| Compound | Space group | System | Functional | Total energy change on exchanging the positions of two nearby atoms [eV] |
|---|---|---|---|---|
| As4 Ba3 In2 | Pnnm, #58 | Ba–In exchange defect, charge: 0 | ML-r2SCAN+rVV10 | 2.41 |